A fitted model's guesses for possibly hypothetical materials (not simulated directly).

## CsAlSi3As4 (space group P-1)
ML-DFT-r2SCAN results
predicted band gap: 1.58 eV

## Ra2NaZr3RhTe6 (space group R-3m)
ML-r2SCAN+rVV10 results
predicted band gap: 0.00 eV